Machine-learning estimates, not calculations

monoclinic HfO2, Fe_Hf-Fe_i complex by ML-estimated HSE06 -> energy gain upon Fe_Hf(-2) + Fe_i(0) → Fe_Hf–Fe_i(-2) 0.63 eV
Si, interstitial vanadium neighboring a substitutional C impurity by ML-estimated HSE06 hybrid DFT -> binding energy E_b (C_{Si}× + vanadium_{i}•• -> (C_{Si}–vanadium_{i})••, positive means attraction) -0.03 eV
α-quartz SiO2, O interstitial beside Sc on the Si site by surrogate HSE06 -> binding energy associated with Sc_Si(-1) + O_i(-2) → Sc_Si–O_i(-3) -0.97 eV
GaSb (space group F-43m), P on interstitial sites, q = +1, zinc-blende by estimated r2SCAN -> rate-limiting migration barrier 0.53 eV
InGaZnO4 (space group P2/m), Zn on Ga's site next to a vacancy of Zn, an ordered alloy by ML-estimated HSE06 (remark: shallow levels aren't counted) -> ε(0/-2) − E_V 1.62 eV
ZnTe (space group F-43m), +3 state of the Cr interstitial, zinc-blende by estimated r2SCAN -> energy barrier for diffusion (excluding formation) 0.93 eV
zircon, ZrSiO4, Cu_Zr substitution next to Mg at a Si site by surrogate HSE06 -> binding energy with pair and constituents neutral 1.67 eV
HfZrO4 (space group Pc), nearest-neighbor pair of a P_Hf substitution and substitutional Al on the Zr sublattice, an ordered alloy by ML-estimated HSE06 -> energy gain upon Al_Zr(0) + P_Hf(+1) → Al_Zr–P_Hf(+1) 0.5 eV